monoclinic Al₃VO₆ (001) surface (P2₁/m, no. 11) / ML-r2SCAN+U / ionization potential 5.2 eV